Approximate values: calculated results with some random noise added.

Density functional theory with approximate HSE06 puts the complex binding energy (positive = bound) for neutral defects for the oxygen-oxygen pair (O$_{\mathrm{i}}$–O$_{\mathrm{i}}$) in zinc blende SiGe (an ordered alloy) at about 0.4 eV.
According to approximate HSE06, the complex binding energy (positive = bound) for neutral defects for the boron-vacancy pair (B$_{\mathrm{Si}}$–V$_{\mathrm{N}}$) in sinoite (Si$_{2}$N$_{2}$O) (remark: B_Si–v_N can rearrange into a lower defect; v_N(0) can rearrange into a lower defect; v_N can rearrange into a lower defect) equals about 4.80 eV.
The predicted complex binding energy (positive = bound) for neutral defects for the carbon-hydrogen pair (C$_{\mathrm{N}}$–H$_{\mathrm{i}}$) in wurtzite GaN, using approximate HSE06, is 3.30 eV.
Question: For the boron-silicon pair (B$_{\mathrm{Ge}}$–Si$_{\mathrm{Ge}}$) in diamond-cubic Ge (Fd-3m), what is the complex binding energy (positive = bound) for neutral defects in approximate HSE06? Answer: -0.08 eV.
Here the complex binding energy (positive = bound) for neutral defects for the hafnium-lithium pair (Hf$_{\mathrm{Ga}}$–Li$_{\mathrm{Ga}}$) in beta-Ga$_{2}$O$_{3}$ (C2/m) is given by approximate HSE06 as 3.14 eV.
What does approximate HSE06 give for the complex binding energy (positive = bound) for neutral defects of Li on Al's site next to Zn on Al's site in wurtzite AlN (P63mc)? about 0.6 eV.
Turning to the vacancy-hydrogen pair (V$_{\mathrm{W}}$–H$_{\mathrm{i}}$) in 2H-WSe$_{2}$ (P6$_{3}$/mmc), the approximate HSE06 complex binding energy (positive = bound) for neutral defects amounts to 1.8 eV.
The table lists the approximate HSE06 complex binding energy (positive = bound) for neutral defects for Nb on Hf's site next to interstitial H in monoclinic HfO2 (P21/c) as about 1.55 eV.
Density functional theory with approximate HSE06 puts the complex binding energy (positive = bound) for neutral defects for the carbon-vacancy pair (C$_{\mathrm{Si}}$–V$_{\mathrm{Si}}$) in quartz (SiO$_{2}$) (P3$_{2}$21) (remark: C_Si–v_Si(0) may not be converged; C_Si–v_Si can rearrange into a lower defect) at 0.4 eV.
Method: approximate HSE06; property: complex binding energy (positive = bound) for neutral defects; structure: the hafnium-silicon pair (Hf$_{\mathrm{Zr}}$–Si$_{\mathrm{Zr}}$) in monoclinic ZrO$_{2}$ (P2$_{1}$/c); value: -0.07 eV.
Evaluating the complex binding energy (positive = bound) for neutral defects for the aluminum-silicon pair (Al$_{\mathrm{Zr}}$–Si$_{\mathrm{Hf}}$) in HfZrO$_{4}$ (Pc, an ordered alloy) with approximate HSE06 gives 0.75 eV.
[approximate HSE06] The complex binding energy (positive = bound) for neutral defects for N on Te's site next to N on Te's site in ZnTe (F-43m) (remark: a lower state of N_Te–N_Te(-1) may be missing) is about 0.17 eV.
If approximate HSE06 is used for the beryllium-vacancy pair (Be$_{\mathrm{B}}$–V$_{\mathrm{B}}$) in cubic BAs (F-43m), the resulting complex binding energy (positive = bound) for neutral defects is about 1.0 eV.
